Predictions of a model fitted to DFT for materials that may not exist:

Calculations on Sr3La2Pt4O13 (I4/mmm) with ML-r2SCAN yield a bandwidth of hyperbolic dispersion of 0.45 eV.

Calculations on hexagonal Ra3ZrRu2O9 (P6_3/mmc) with ML-r2SCAN yield a bandwidth of hyperbolic dispersion of 0.00 eV.

Calculations on SnZnPt4 (C2/m) with ML-r2SCAN yield a bandwidth of hyperbolic dispersion of 0.00 eV.

Calculations on tetragonal MgZr8Ru4 (I4/m) with ML-r2SCAN yield a bandwidth of hyperbolic dispersion of 0.00 eV.

With ML-r2SCAN, we obtain for rhombohedral YNiAl4Ge2 (R-3m) a bandwidth of hyperbolic dispersion of 0.00 eV.

Calculations on monoclinic Sc3Al4Cu3Si2Ni2 (C2/m) with ML-r2SCAN yield a bandwidth of hyperbolic dispersion of 0.00 eV.

With ML-r2SCAN, we obtain for SrPt2Ga7 (I4/mmm) a bandwidth of hyperbolic dispersion of 0.00 eV.

With ML-r2SCAN, we obtain for Ga2Ir3Pt3Au4 (P4/mmm) a bandwidth of hyperbolic dispersion of 0.00 eV.

With ML-r2SCAN, we obtain for BOsPd7Au7 (Pmc21) a bandwidth of hyperbolic dispersion of 0.00 eV.

With ML-r2SCAN, we obtain for monoclinic Cu2Au2In (C2/m) a bandwidth of hyperbolic dispersion of 0.00 eV.

With ML-r2SCAN, we obtain for monoclinic Cu8Sc2Si (C2/m) a bandwidth of hyperbolic dispersion of 0.00 eV.

Calculations on orthorhombic GeTaS4 (Imm2) with ML-r²SCAN+rVV10 yield a bandwidth of hyperbolic dispersion of 0.68 eV.

With ML-r2SCAN, we obtain for orthorhombic TaV5Mo6 (Immm) a bandwidth of hyperbolic dispersion of 0.00 eV.

Calculations on trigonal Fe3Ag9Ge4Sb2 (P-3m1) with ML-r2SCAN yield a bandwidth of hyperbolic dispersion of 0.00 eV.

With ML-r2SCAN, we obtain for monoclinic ScMnZn4Cu4W (C2/m) a bandwidth of hyperbolic dispersion of 0.00 eV.

With ML-r2SCAN, we obtain for tetragonal Zr5In2NiAg2 (P4/mmm) a bandwidth of hyperbolic dispersion of 0.00 eV.